ordered Sr0.25Ca0.75Lu2O4 in Pmc2_1 was studied in ML-GW (G0W0@r²SCAN), where its estimated band gap E_g equals 5.9 eV.

Within ML-HSE06, nickel palladium lanthanum telluride (Ni2PdLaTe6) in R3 is found to have an estimated band gap E_g of 0.0 eV.

Within ML-HSE06, bismuth silver chromium oxide (BiAg3Cr4O12) in Im-3 is found to have an estimated band gap E_g of 0.0 eV.

Within ML-DD-r²SCANH with spin-orbit coupling, lithium manganese protactinium sulfide (LiMnPaS4) in Imma is found to have an estimated band gap E_g of 2.2 eV.

sodium cerium titanium sulfide (Na3CeTi2S6) in C2/m was studied in ML-HSE06, where its estimated band gap E_g equals 1.3 eV.

mercury manganese fluoride (HgMnF6) in R-3 was studied in ML-HSE06, where its estimated band gap E_g equals 4.2 eV.

magnesium nickel rhodium oxide (Mg2NiRhO5) in Cc was studied in ML-HSE06, where its estimated band gap E_g equals 0.9 eV.

Ti5MnSn2O16 in I-42m was studied in ML-HSE06, where its estimated band gap E_g equals 2.7 eV.

lithium zinc bromide in Pnma was studied in ML-HSE06, where its estimated band gap E_g equals 5.2 eV.

Within ML-HSE06, copper vanadium telluride (CuV4Te8) in F-43m is found to have an estimated band gap E_g of 0.0 eV.

lithium zirconium nitride (Li23Zr12N23) in P1 was studied in ML-HSE06, where its estimated band gap E_g equals 1.7 eV.

BiBaBS4 in P3 was studied in ML-HSE06, where its estimated band gap E_g equals 2.6 eV.